| crystal | theory | energy per unit area to separate the interface into unrelaxed slabs [J/m²] |
|---|---|---|
| monolayer phosphorene on As(0001) | ML-r2SCAN+rVV10 | 0.3 |
| 1L Bi$_2$Se$_3$ in contact with CoSi$_2$ (110) | ML-r2SCAN+rVV10 | 1.5 |
| monolayer HfS2 on Sn(100) | ML-r2SCAN+rVV10 | 0.4 |
| monolayer TiS3 on TaSe2 | ML-r2SCAN+rVV10 | 0.3 |
| 1L PtTe$_2$ in contact with NbC (100) | ML-r2SCAN+rVV10 | 0.9 |
| 1L Sb$_2$Te$_3$ in contact with Sn (100) | ML-r2SCAN+rVV10 | 0.4 |
| 1L MoSi$_2$N$_4$ in contact with Ca$_2$N | ML-r2SCAN+rVV10 | 0.9 |
| monolayer PbI2 on Ir(111) | ML-r2SCAN+rVV10 | 0.4 |